Q: What does ML-r2SCAN+rVV10 give for the (1 0 2) surface plane of ZnHfN2 (space group No. 4)?
A: The surface energy is 1.85 J/m².

Q: What does ML-HSE06 hybrid DFT give for InPO4 (space group No. 63)?
A: The static dielectric constant is 8.5.

Q: What does ML-r2SCAN meta-GGA give for a neutral boron-site vacancy (V_B) in Fe5NiB2 (space group No. 140) (boron-rich environment)?
A: The formation energy is 1.55 eV.

Task: estimate the ML-r2SCAN meta-GGA result for AgSc2Se4 (space group No. 227).
Answer: bulk modulus 64 GPa

Q: What does ML-r2SCAN meta-GGA give for Ba2S3 (space group No. 109)?
A: The formation energy is -1.89 eV per atom.

Q: What does ML-r2SCAN meta-GGA give for amorphous 87.6TiO2–6.2La2O3–6.2Bi2O3 (mol%) (remark: a learned potential made the glass)?
A: The static dielectric constant is 31.8.

Q: What does ML-r2SCAN meta-GGA give for BaMo(SeO3)2 (space group No. 15) (at T = 300 K)?
A: The isotopically pure lattice thermal conductivity is 1.53 W/(m K).

Task: estimate the ML-r2SCAN with HSE06 band edges result for interstitial Bi in LiBiSe2 (space group Pna21) (in the growth that favours it most) (remark: further charges may be stable).
Answer: formation energy with Fermi level in mid gap 1.10 eV

Q: What does ML-r2SCAN meta-GGA give for amorphous Sc63P27Zr7Si3 (remark: a learned potential made the glass; the modulus is about 15% above a fully relaxed glass's)?
A: The Young's modulus is 94 GPa.

Task: estimate the ML model of a dielectric-dependent hybrid + SOC result for the PbZr0.25Ti0.75O3/Ba0.5Pb0.5TiO3 heterojunction grown on GdScO3(001) (remark: this method failed a lab check).
Answer: hole barrier from the first layer into the second 0.12 eV

Q: What does ML-r2SCAN+rVV10 with HSE06 band edges give for cubic NaBr (100) on top of cubic CaTe (100)?
A: The valence offset (film less substrate) is -2.78 eV.

Q: What does ML-r2SCAN meta-GGA give for amorphous Ca81Bi15Al4 oxide (remark: a learned potential made the glass)?
A: The static dielectric constant is 15.4.

Task: estimate the ML-r2SCAN meta-GGA result for a crystalline Al electrode on amorphous ZrO2, with 7 O/nm² at the interface (remark: a learned potential made the glass).
Answer: unrelaxed work of separation 3.57 J/m²

Q: What does ML-PBEsol+U give for CsPO2Cl2 (space group No. 62)?
A: The electronic permittivity is 2.42.

Q: What does ML-r2SCAN+rVV10 with HSE06 band edges give for silicon at the aluminum position (Si_Al) in chalcopyrite LiAlTe2 (remark: further charges may be stable)?
A: The transition level above valence band (+1/0) is 1.90 eV.

Task: estimate the ML-r2SCAN meta-GGA result for Hg2Nd2Co4O11 (space group No. 47) (remark: 4f levels left out).
Answer: predicted band gap 0.00 eV